| crystal | space group | theory | result |
|---|---|---|---|
| IrGeTe | #198 | ML-r²SCAN | predicted direct band gap with SOC 0.7 eV |
| Cr$_{2}$CdIn$_{2}$Ga$_{5}$BiS$_{16}$ | #5 | ML-HSE06 | predicted electronic band gap E$_{g}$ with SOC included 2.3 eV |